Estimated by a model fitted to DFT

formula, method, remark, W_sep [J/m2]
I41md NbP(103) on P63/mmc Ho(10-10), surrogate r2SCAN+rVV10, -, 3.3
CsCl-type NdCd(110)/β-Ag2MoO4(110), surrogate r2SCAN+rVV10, this method failed a lab check: work of separation, 2.8
tetragonal tin(101)/cubic boron arsenide (111)A, surrogate r2SCAN+rVV10, this method failed a lab check: work of separation, 1.6
rhombohedral molybdenum diboride (01-12)/L12 ScRh3(111), surrogate r2SCAN+rVV10, -, 4.1
cubic Nb3Pt(110)/orthorhombic Cs2P3(001), surrogate r2SCAN+rVV10, this method failed a lab check: work of separation, 0.6
P-6m2 TaN(10-10) on Im-3m Li(110), surrogate r2SCAN+rVV10, -, 2.1
P63/mmc C(0001) on I41/amd Mg2NF(100), surrogate r2SCAN+rVV10, this method failed a lab check: work of separation, 0.4
tetragonal molybdenum dioxide (100)/cubic Pd3Sn(111), surrogate r2SCAN+rVV10, -, 1.1
Pm-3m NbIr3(100) on P63/mmc MnAs(10-10), surrogate r2SCAN+rVV10, -, 3.3
cubic lithium telluride (111)/cubic germanium(100), surrogate r2SCAN+rVV10, -, 0.5
tetragonal molybdenum disilicide (110)/cubic tin telluride (111), surrogate r2SCAN+rVV10, this method failed a lab check: work of separation, 1.2
P-3m1 La2O3(01-11) on P-3m1 La2O2S(0001), surrogate r2SCAN+rVV10, -, 1.5